Estimates for ideal, clean interfaces

We ran surrogate r2SCAN+rVV10 on a F4̄3m GaP(110)/P6₃/mmc InSe(0001) junction and found that its interfacial work of separation is 0.2 J m-2. When a Fm3̄m ZrN(100)/P6₃/mmc Mg(101̄0) junction is calculated with surrogate r2SCAN+rVV10, the interfacial work of separation is 1.4 J m-2. When a Fm3̄m Al(100)/F4̄3m CdTe(100) junction is calculated with surrogate r2SCAN+rVV10 (remark: this method failed a lab check: work of separation), the interfacial work of separation is 0.9 J m-2. When an I4/mcm CoSn₂(100)/F4̄3m TmNiSb(110) junction is calculated with surrogate r2SCAN+rVV10 (remark: this method failed a lab check: work of separation), the interfacial work of separation is 1.7 J m-2. We ran surrogate r2SCAN+rVV10 on a R3̄m Pt₃Te₄(0001)/F4̄3m BeTe(110) junction (remark: this method failed a lab check: work of separation) and found that its interfacial work of separation is 0.2 J m-2. We ran surrogate r2SCAN+rVV10 on Pm-3n V3Sb(110) on I4/m Ba2CaWO6(112) (remark: this method failed a lab check: work of separation) and found that its interfacial work of separation is 2.5 J m-2. When a Fm3̄m GeTe(100)/Fm3̄m RbBr(100) junction is calculated with surrogate r2SCAN+rVV10, the interfacial work of separation is 0.2 J m-2. When R-3m Bi3Se4(0001) on Pnma Ni3B(010) is calculated with surrogate r2SCAN+rVV10, the interfacial work of separation is 2.3 J m-2. When a Fm3̄m PrH₂(111)/Im3̄m Nb(110) junction is calculated with surrogate r2SCAN+rVV10, the interfacial work of separation is 2.3 J m-2. When a P6₃/mmc Ti₂AlC(0001)/Pnma YCrO₃(100) junction is calculated with surrogate r2SCAN+rVV10 (remark: this method failed a lab check: work of separation), the interfacial work of separation is 3.8 J m-2. We ran surrogate r2SCAN+rVV10 on a Pm3̄m LuMg(100)/P1̄ HfZrO₄(001) [baddeleyite (001)] junction (remark: this method failed a lab check: work of separation) and found that its interfacial work of separation is 3.5 J m-2. When a Pm3̄m NdZn(111)/Fd3̄m LiGa(111) junction is calculated with surrogate r2SCAN+rVV10, the interfacial work of separation is 1.6 J m-2.